Estimated by a model fitted to DFT

Crystal	Method	Work of separation [J/m²]
P42/mnm MoO2(100) on Fm-3m Ac(100)	estimated r2SCAN+rVV10	2.7